# Surrogate-model predictions for possibly hypothetical materials (not calculations)

formula & space group & method & CBM effective mass [m₀] \\
\hline
C$_{12}$H$_{8}$RuN$_{2}$O$_{4}$ & C2/c & ML-r2SCAN+rVV10 & 6 \\
Cr$_{4}$Co$_{20}$O$_{7}$F$_{40}$ & Pm$\bar{3}$n & ML-r2SCAN+U & 12 \\
LaBi$_{3}$O$_{4}$Cl$_{4}$ & Pmm2 & ML-r2SCAN+rVV10 & 0.4 \\
Sr2GeSe4 & I-42m & ML-r²SCAN & 0.7 \\
ZnGeSe$_{2}$ & P3m1 & ML-r2SCAN+rVV10 & 0.3 \\
Mg$_{2}$SbO$_{2}$(VO$_{4}$) & Cmcm & ML-r²SCAN & 5 \\
Cs$_{2}$CrCl$_{6}$ & P6$_{3}$mc & ML-r2SCAN+U & 7 \\
CdGa$_{4}$As$_{4}$S & R3m & ML-r²SCAN & 0.07 \\